ML estimates for possibly hypothetical materials (not first-principles results):

When amorphous In79Sb21 oxide is calculated with ML-r2SCAN+rVV10 (remark: a learned potential made the glass), the Young's modulus is 107 GPa.

When glassy Ge-Ta-O (cation ratio Ge:Ta = 51:49) is calculated with ML-r2SCAN+rVV10 (remark: a learned potential made the glass), the Young's modulus is 72 GPa.

We ran ML-r2SCAN+rVV10 on glassy C-N-Al-B (31 at.% N, 17 at.% Al and 7 at.% B, balance C, 2.898 g/cc) (remark: a learned potential made the glass) and found that its Young's modulus is 371 GPa.

We ran ML-r2SCAN+rVV10 on amorphous La53Zr47 oxide (remark: a learned potential made the glass) and found that its Young's modulus is 101 GPa.

When glassy B-C-N (24 at.% C and 4 at.% N, balance B, 2.525 g/cc) is calculated with ML-r2SCAN+rVV10 (remark: a learned potential made the glass), the Young's modulus is 384 GPa.

When glassy Bi-Al-Hf-O (cation ratio Bi:Al:Hf = 43:34:23) is calculated with ML-r2SCAN+rVV10 (remark: a learned potential made the glass), the Young's modulus is 84 GPa.

We ran ML-r2SCAN+rVV10 on amorphous Si71Ga29 oxide (remark: a learned potential made the glass) and found that its Young's modulus is 63 GPa.

We ran ML-r2SCAN+rVV10 on glassy Pb-Nb-O (cation ratio Pb:Nb = 94:6) (remark: a learned potential made the glass) and found that its Young's modulus is 30.1 GPa.

When glassy Zn-Si-Ge-W-O (cation ratio Zn:Si:Ge:W = 34:33:17:16) is calculated with ML-r2SCAN+rVV10 (remark: a learned potential made the glass), the Young's modulus is 57 GPa.

When glassy In-La-Sn-O (cation ratio In:La:Sn = 42:35:23) is calculated with ML-r2SCAN+rVV10 (remark: a learned potential made the glass), the Young's modulus is 96 GPa.

When amorphous W75Ta20Y5 is calculated with ML-r²SCAN (remark: a learned potential made the glass; the modulus is about 15% above a fully relaxed glass's), the Young's modulus is 181 GPa.

We ran ML-r2SCAN+rVV10 on amorphous Mn50Al32P18 oxide (remark: a learned potential made the glass) and found that its Young's modulus is 64 GPa.

We ran ML-r2SCAN+rVV10 on glassy Ge-Te-Se (32 at.% Te and 25 at.% Se, balance Ge) (remark: a learned potential made the glass) and found that its Young's modulus is 25.0 GPa.

When amorphous S5Se77Hf18 is calculated with ML-r2SCAN+rVV10 (remark: a learned potential made the glass), the Young's modulus is 22.1 GPa.

When glassy Ge-Ta-As (30 at.% Ta and 21 at.% As, balance Ge) is calculated with ML-r2SCAN+rVV10 (remark: a learned potential made the glass), the Young's modulus is 92 GPa.

We ran ML-r²SCAN on melt-quenched amorphous Ni-Ta-Cu-Si (23 at.% Ta, 20 at.% Cu and 9 at.% Si, balance Ni) (remark: a learned potential made the glass; the modulus is about 15% above a fully relaxed glass's) and found that its Young's modulus is 141 GPa.

When glassy Hf$_{32.4}$Ga$_{2.8}$O$_{56.4}$N$_{8.4}$ is calculated with ML-r2SCAN+rVV10 (remark: a learned potential made the glass), the Young's modulus is 154 GPa.

When glassy Ta-Ge-Bi-Sr-O (cation ratio Ta:Ge:Bi:Sr = 33:29:26:12) is calculated with ML-r2SCAN+rVV10 (remark: a learned potential made the glass), the Young's modulus is 65 GPa.

When glassy Te-Se-Sb (26 at.% Se and 3 at.% Sb, balance Te) is calculated with ML-r2SCAN+rVV10 (remark: a learned potential made the glass), the Young's modulus is 18.0 GPa.

When glassy Y$_{38.4}$Ba$_{4.3}$O$_{48.1}$N$_{9.2}$ is calculated with ML-r2SCAN+rVV10 (remark: a learned potential made the glass), the Young's modulus is 94 GPa.

We ran ML-r²SCAN on glassy N-Zr (11 at.% Zr, balance N) (remark: a learned potential made the glass; the modulus is about 15% above a fully relaxed glass's) and found that its Young's modulus is 54 GPa.

We ran ML-r2SCAN+rVV10 on glassy Sb-Te (31 at.% Te, balance Sb) (remark: a learned potential made the glass) and found that its Young's modulus is 26.5 GPa.

We ran ML-r²SCAN on amorphous W83Al12La5 (remark: a learned potential made the glass; the modulus is about 15% above a fully relaxed glass's) and found that its Young's modulus is 179 GPa.

When glassy Sn-In-Al-O (cation ratio Sn:In:Al = 51:38:11) is calculated with ML-r2SCAN+rVV10 (remark: a learned potential made the glass), the Young's modulus is 123 GPa.